formula, functional, remark, ΔE_form [eV atom⁻¹]
Zr54Si46 glass, ML-r2SCAN, a learned potential made the glass, -0.7
glassy Fe48Cu20B32, ML-r2SCAN, a learned potential made the glass, 0.1
Ge4Si16Te43Se37 glass, ML-r²SCAN+rVV10, a learned potential made the glass, -0.1
Ge0.96Na0.04O1.225N0.476 glass, ML-r²SCAN+rVV10, a learned potential made the glass, -1.3
amorphous Fe59Y22Si19, ML-r2SCAN, a learned potential made the glass, -0.1
glassy Ni80B20, ML-r2SCAN, a learned potential made the glass, 0.0
74TiO2·17SiO2·9HfO2 glass, ML-r²SCAN+rVV10, a learned potential made the glass, -3.3
W63Co24N13 glass, ML-r2SCAN, a learned potential made the glass, 0.2
Si38B28H34 glass (2.258 g/cc), ML-r²SCAN+rVV10, a learned potential made the glass, 0.2
amorphous B74As26 oxide, ML-r²SCAN+rVV10, a learned potential made the glass, -2.2
amorphous Ge69Ti16Si8Zn7 oxide, ML-r²SCAN+rVV10, a learned potential made the glass, -2.0
62.6HfO2·18.5ZrO2·16.4WO3·2.6Al2O3 glass, ML-r²SCAN+rVV10, a learned potential made the glass, -3.4
Hf0.71Al0.18Ba0.11O0.996N0.536 glass, ML-r²SCAN+rVV10, a learned potential made the glass, -2.9
amorphous Na41Se34Ti25, ML-r²SCAN+rVV10, a learned potential made the glass, -0.8
glassy Ta63Mg25Si12, ML-r2SCAN, a learned potential made the glass, 0.1
amorphous Zr46La30Nb24 oxide, ML-r²SCAN+rVV10, a learned potential made the glass, -3.5